Machine-learning estimates, not calculations

At the estimated r2SCAN+rVV10 level, tetragonal CdGeAs₂(110) covered by tetragonal CuInSe₂(110) shows a work of separation of 1.18 J/m². At the estimated r2SCAN+rVV10 level, hexagonal TaSi₂(0001) covered by cubic Sc₃InN(111) shows a work of separation of 3.36 J/m². According to estimated r2SCAN+rVV10, trigonal BaZnO₂(0001) covered by B32 LiGa(111) (remark: this method failed a lab check: work of separation) has a work of separation of 0.97 J/m². At the estimated r2SCAN+rVV10 level, rhombohedral GeSb₂Te₄(0001) covered by trigonal CaCd₂P₂(0001) shows a work of separation of 0.55 J/m². According to estimated r2SCAN+rVV10, cubic LaMg(110) covered by cubic TiN(100) has a work of separation of 1.59 J/m². According to estimated r2SCAN+rVV10, bct In(110) covered by orthorhombic TiSi(210) has a work of separation of 1.48 J/m². At the estimated r2SCAN+rVV10 level, monoclinic HfS₃(001) covered by hexagonal close-packed Os(0001) (remark: this method failed a lab check: work of separation) shows a work of separation of 1.52 J/m². At the estimated r2SCAN+rVV10 level, cubic LiBr(110) covered by hexagonal Hf₅Ge₃(101̄0) (remark: this method failed a lab check: work of separation) shows a work of separation of 0.93 J/m².